Note: every value here is a machine-learned estimate of the named method's result; none was calculated or measured. Some random noise has been added.

Checked the ML-predicted hybrid DFT (HSE06) pair binding energy (neutral defects, energy cost of separating the pair) for H on As's site next to interstitial Pd in CuAu-I ordered InGaAs2 (P-4m2, an ordered alloy) and got about 1.78 eV.
ML-predicted hybrid DFT (HSE06) | the Cu-W pair (Cu_i–W_i) in sinoite (Si2N2O) | E_b (energy released on pairing) for neutral defects | 1.35 eV
At the ML-predicted hybrid DFT (HSE06) level, the binding energy Eb (neutral pair from neutral constituents, energy released on pairing) for a Sc-on-Ge substitution neighboring a Mn-on-Ge substitution in tetragonal GeO2 is 0.5 eV.
Entry for the vacancy-dopant cluster PSb2V in diamond-cubic Ge (Fd-3m): ML-predicted hybrid DFT (HSE06) total complex binding energy (summed formation energies of the neutral constituents minus that of the neutral cluster) = 4.41 eV.
Question: For substitutional P on the Si site at the Si(111) face beneath a layer of W (remark: an idealized interface), what is the interfacial segregation energy in ML-predicted DFT (r2SCAN)? Answer: -0.5 eV.
The ML-predicted hybrid DFT (HSE06) prediction for the pairing energy for neutral defects (> 0 is attractive) of In replacing Zn adjacent to Bi replacing O (InZn–BiO) in wurtzite zinc(II) oxide is 0.87 eV.
Note on an interstitial Ta atom in the interfacial region of BaSi (relaxed from COD 2311051)/Si(001) (remark: an idealized interface): energy of segregation (dopant at the optimal interface site minus dopant in the semiconductor) with ML-predicted DFT (r2SCAN) is -1.42 eV.
This section concerns a layer of Ag(001) on a substrate of Al-ended 211 MAX-structured Ti2AlN(0001) with 6.5 atoms/nm² of Cl sandwiched between them (remark: not checked against measurements), whose interfacial work of separation in ML-predicted DFT (r2SCAN) is about 0.30 J/m2.
Estimated neutral-pair binding energy (positive when the pair is more stable than its separate neutral parts) for the W_Te substitutional defect with substitutional P on the Te site as its nearest neighbour in MoTe2 monolayer (ML-predicted hybrid DFT (HSE06)): about 1.3 eV.
In the ML-predicted DFT (r2SCAN) description of Au(001) deposited over 1.1e15 atoms/cm² of S on TaN-ended ε-Fe2N-structured Ta2N(10-11) (remark: not checked against measurements), the work of separation is 0.6 J/m2.
Entry for a layer of Pt3Sn(111) on a substrate of O-ended delafossite-structured PdCoO2(0001) with C at a coverage of 1/4 ML sandwiched between them (remark: not checked against measurements): ML-predicted DFT (r2SCAN) relaxed interfacial work of separation = 1.5 J/m2.
ML-predicted hybrid DFT (HSE06) binding energy of the complex (neutral pair from neutral constituents, positive = bound) for the La–Au complex (La_Ge–Au_Si) in zinc-blende SiGe (ordered alloy structure): about 1.5 eV.
The binding energy (positive if they attract) (between neutral defects) for Mo at a substitutional site paired with Co at an interstitial site in α-Ge, according to ML-predicted hybrid DFT (HSE06), is 1.6 eV.
The short answer is that the ML-predicted hybrid DFT (HSE06) binding energy (positive if they attract) (between neutral defects) for Se on O's site next to Zn on Sr's site in tetragonal SrTiO3 (I4/mcm) is 1.8 eV.
Within the ML-predicted r2SCAN+rVV10 approximation, the relaxed work of separation for Rh(111) in contact with X1 oxyorthosilicate-structured La2SiO5(100) across an interface containing 0.82 ML of C (remark: this method failed a lab check: a work of adhesion's change between two substrates) takes the value 1.5 J/m2.
Property: impurity-modified work of separation; system: Mo(110) bonded to HfO2(100) (polar orthorhombic hafnia type) with F at a dose of 1.2e15 cm^-2 in between (remark: not checked against measurements); ML-predicted DFT (r2SCAN) value: about 0.98 J/m2.
According to ML-predicted hybrid DFT (HSE06), the pair binding energy (neutral pair from neutral constituents, energy cost of separating the pair) for an interstitial N atom complexed with F on the O site in m-hafnium oxide equals 3.2 eV.
The ML-predicted hybrid DFT (HSE06) functional places the Eb (neutral pair from neutral constituents, positive means attraction) for interstitial Cu next to interstitial Li in rhombohedral LaAlO3 (R-3c) at about 1.0 eV.
